Estimates, from a fitted model

Sr2ThCu2S5 has an ML-estimated volume per atom that is 22.0 Å³.